* BaVO₃Br (Pnma), 300 K: ML-DFT-r2SCAN isotopically pure lattice thermal conductivity 1.96 W/(m K)
* Ba6Zr25Al5Bi9 (P63/mcm): ML-DFT-r2SCAN resistivity at 300 K 129 μΩ cm